* BaAu2Sb [Cmcm]: ML-r²SCAN estimated electronic band gap 0.00 eV
* amorphous Si51Ti20Ta19Ni10 oxide: ML-r2SCAN+rVV10 (remark: a learned potential made the glass) Young's modulus E 72 GPa
* Rb3Ba2ReO4(AsO4)2 [I41/acd]: ML-HSE06 static dielectric constant 8.8
* Rb$_{7}$O$_{2}$Cl$_{3}$ [I4/mmm], neutral missing O atom (VO), μ_O at the O-rich limit: ML-r²SCAN formation enthalpy 3.32 eV
* amorphous Ga59Ba30B11 oxynitride with 56% N: ML-r2SCAN with HSE06's shift (remark: a learned potential made the glass; this method failed a lab check) estimated optical band gap (Tauc) 2.74 eV
* Tl$_{5}$CuAs$_{3}$PdF$_{18}$ [P$\bar{1}$]: ML-r²SCAN electron band mass 15.7 mₑ
* Zr$_{3}$Nb$_{5}$In$_{4}$N$_{3}$O$_{19}$ [P$\bar{1}$]: ML-r²SCAN static dielectric constant 39.4
* Pb$_{3}$Ho$_{4}$O$_{12}$ [P$\bar{1}$], neutral missing O atom (VO), μ_O at the O-rich limit: ML-r²SCAN formation enthalpy 1.73 eV
* TiZn$_{3}$O$_{4}$ [Amm2]: ML-r2SCAN+U unscreened plasma frequency 2.73 eV
* ordered Mg$_{0.5}$Hg$_{0.5}$Se [Pmc2$_{1}$], Fe substituting for Mg (FeMg), growth conditions giving the lowest defect formation energy: ML-r2SCAN with HSE06 band edges (remark: further charges may be stable) defect formation energy E^f for a mid-gap Fermi level 0.07 eV
* CaSi2 [P6/mmm], Si and Ca on each other's sites, charge: 0: ML-r²SCAN total energy change on exchanging the positions of two nearby atoms 2.96 eV
* Tl$_{2}$NaIrF$_{6}$ [Fm$\bar{3}$m]: ML-r²SCAN effective mass of holes 15.2 mₑ
* Cs3Au2Br [P4/mmm], S on Br's site: ML-r2SCAN with HSE06 band edges (remark: further charges may be stable) (+/0) donor level above the valence band 0.26 eV
* Li$_{2}$MnGe [I4/mmm], (103)-oriented surface: ML-r²SCAN work function φ 3.08 eV
* Nb$_{3}$V$_{3}$SiP$_{8}$ [P2$_{1}$2$_{1}$2]: ML-r²SCAN enthalpy of formation -0.79 eV atom⁻¹
* Rh(110)/CuPN$_{2}$(110): ML-r2SCAN+rVV10 with HSE06 band edges (remark: this method failed a lab check) φ$_{Bn}$ 2.17 eV
* ordered Sr$_{2}$Zr$_{0.75}$Ti$_{0.25}$GeO$_{6}$ [Pm$\bar{3}$m], O hopping between interstitial positions, ion charge: -2, path: the easiest: ML-r2SCAN on a learned potential's paths migration energy ΔE$_{m}$ 0.97 eV
* Ca$_{3}$Pd$_{2}$ [R$\bar{3}$]: ML-r2SCAN+rVV10 shear modulus μ 18.9 GPa
* a-Co$_{37}$Zr$_{11}$Si$_{52}$ (at.%): ML-r²SCAN (remark: a learned potential made the glass; the modulus is about 15% above a fully relaxed glass's) Young's modulus E 176 GPa
* ordered LiSn$_{0.5}$Ge$_{0.5}$S$_{2}$ [Cm]: ML-r²SCAN enthalpy of formation -0.89 eV atom⁻¹
* HfNi$_{5}$P$_{4}$ [P1]: ML-r²SCAN (remark: without LO-TO splitting) highest Γ-point phonon frequency 427 cm⁻¹
* CaZn$_{2}$N$_{2}$ [P$\bar{3}$m1], (01$\bar{1}$1)-oriented surface, from the bulk band edges: ML-HSE06 ionization potential (IP) 3.64 eV
* Ag$_{2}$SiTe$_{2}$S [Cmc2$_{1}$]: ML-r²SCAN shear modulus μ 14.3 GPa
* Sr2PaSb3 [C2/m]: ML-r2SCAN+rVV10 (remark: without LO-TO splitting) highest Γ-point phonon frequency 158 cm⁻¹
* AgCo$_{5}$Te$_{8}$ [F$\bar{4}$3m]: ML-r²SCAN (remark: without LO-TO splitting) highest Γ-point phonon frequency 248 cm⁻¹
* La$_{6}$ReO$_{12}$ [R$\bar{3}$], (0001)-oriented surface, from the bulk band edges: ML-HSE06 ionization potential (IP) 4.39 eV
* K$_{4}$CaCu$_{2}$O$_{4}$ [P4$_{1}$2$_{1}$2]: ML-r²SCAN (remark: without LO-TO splitting) highest Γ-point phonon frequency 667 cm⁻¹
* ordered Mg$_{0.75}$Zn$_{0.25}$S [P$\bar{4}$3m], Li substituting for Mg (LiMg): ML-r2SCAN with HSE06 band edges (remark: further charges may be stable) (0/−) acceptor level above the valence band 1.19 eV
* SnO(001) with a NiAl(110) overlayer: ML-r2SCAN+rVV10 (remark: this method failed a lab check) W$_{sep}$ 1.02 J/m^2
* a-Si$_{0.6}$Ge$_{0.4}$O$_{2}$ deposited on ML WSe$_{2}$: ML-r2SCAN with hybrid band edges (remark: a learned potential made the glass; this method failed a lab check) conduction band offset (barrier for electrons) 1.24 eV
* Tm2ScTiBi4 [P2/m, monoclinic]: ML-r2SCAN+rVV10 enthalpy of formation -0.75 eV atom⁻¹
* Tm$_{6}$TeO$_{12}$ [R$\bar{3}$]: ML-HSE06 ε$_{inf}$ 3.70